Surrogate-model predictions

{"formula": "4H-SiC", "sg": "P63mc, No. 186", "case": "Si-site B paired with Si-site Te", "xc": "estimated HSE06", "E_bind (positive = bound) for B_Si′ + Te_Si× → (B_Si-Te_Si)′ [eV]": 0.41}
{"formula": "c-Si", "case": "F on a lattice site paired with vanadium at an interstitial site", "xc": "ML-HSE06", "E_bind (positive = bound) for F_Si× + vanadium_i• → (F_Si-vanadium_i)• [eV]": 2.05}